# Surrogate-model predictions for real and hypothetical materials (not first-principles results)

Task: estimate the ML-r2SCAN result for CuAgSb2Se4 (P-1).
Answer: energy of formation -0.22 eV/atom